Estimated by a model fitted to DFT

At the ML-estimated r²SCAN+rVV10 level, a film of Yb (111) on DyH₂ (111) shows a work of interfacial separation of 1.46 J/m^2.